Values estimated by a neural network for real and hypothetical materials (not calculations).

Calculations on Al(100)/1L SnS with ML-r2SCAN+rVV10 with HSE06 band edges (remark: this method failed a lab check) yield a Schottky barrier to the conduction band of 0.94 eV.